Estimated by a model fitted to DFT

w-aluminum nitride, Ca substitutional on Al adjacent to a Re substitutional on Al by ML-HSE06 hybrid DFT -> binding energy E_b (isolated defects minus complex) for neutral defects 3.03 eV